Surrogate-model predictions for materials that may not exist (not calculations):

We ran ML-r2SCAN with HSE06 band edges on GaN (10$\bar{1}$0) with a ScIr overlayer (remark: this method failed a lab check) and found that its Schottky barrier to the conduction band is 0.65 eV. We ran ML-r2SCAN+U on monoclinic Zn$_{4}$O$_{3}$F$_{5}$ (#8) and found that its effective mass (holes) is 6.0 m_e. When the Ti (0001)/ScN (001) interface is calculated with ML-r2SCAN+rVV10 with HSE06 band edges, the Schottky barrier to the conduction band is -0.54 eV. We ran ML-r2SCAN+rVV10 on Cu(CO)(HSO₄) (#62) and found that its effective mass (holes) is 7.2 m_e. We ran ML-r2SCAN+rVV10 with HSE06 band edges on the TiSe$_{2}$/monolayer GeS contact (remark: this method failed a lab check) and found that its Schottky barrier to the conduction band is 2.06 eV. When As4P6Se9O6 (P21212) is calculated with ML-HSE06, the estimated VBM–CBM gap is 2.85 eV. We ran ML-r2SCAN+rVV10 with HSE06 band edges on the Pm$\bar{3}$m HoRh (110)/Ia$\bar{3}$ Y$_{2}$O$_{3}$ (110) interface (remark: this method failed a lab check; 4f levels left out) and found that its Schottky barrier to the conduction band is 1.32 eV. We ran ML-r²SCAN on Ti2Mn2PtRh3 (P21/c) and found that its estimated VBM–CBM gap is 0.00 eV.